These calculated values have been blurred a little, so none is exact.

Approximate dielectric-dependent hybrid+SOC hole barrier from the first layer into the second for KTaO3/K0.5Ag0.5TaO3 on La0.5Y0.5Ga0.75In0.25O3(001): -0.3 eV.
For Pm-3m LaSn3(110) on Pnma P2O5(100) (remark: this method failed a lab check: a barrier's change between two metals on one substrate), approximate r2SCAN+rVV10 with HSE06 band edges gives the hole barrier as 6.96 eV.
For the Be_B–Be_B pair in h-BN, we find the approximate PBE0 transition level above valence band (+1/0) to be about 0.14 eV.
Within the approximate HSE06 approximation, the top of the highest hop in which the guest moves for vacancy-assisted diffusion of substitutional Ti on Mg sites in MgO (net charge 0) takes the value about 2.53 eV.
Based on approximate HSE06, the metastable transition level below conduction band (0/-1) for Y on La's site next to interstitial O in hexagonal La2O3 (P-3m1) is estimated at 2.40 eV.
Note on bismuth occupying Ge or Si lattice sites at the interface of Si0.5Ge0.5 on (110)-oriented silicon (0.6·10¹⁴ at./cm²) (remark: the alloy is an ordered stand-in): segregation energy (from the interior of Si0.5Ge0.5) with approximate r2SCAN is about -0.05 eV.
In the case of substitutional Bi on the As site at the In0.25Ga0.75As/GaAs(001) interface (1.56·10¹⁴ at./cm²), the shift of the band offsets (In0.25Ga0.75As less GaAs) from approximate HSE06 is about 0.00 eV.
Modelling the Ge-site Ga impurity in the a-Ti0.62(Si,Ge)0.38 contact layer on Si0.5Ge0.5 (sample 4, site 6, coordination shell: 7 Ti, 2 Si) with approximate HSE06+SOC, one finds that the segregation energy from the bulk is about -0.33 eV.
